Surrogate-model predictions

| Formula | Symmetry | Case | Theory | Remark | Transition level above valence band (-1/-3) [eV] |
|---|---|---|---|---|---|
| monoclinic HfO2 | P21/c | Al on Hf's site next to a vacancy of Hf | ML-estimated HSE06 | shallow levels aren't counted | 2.05 |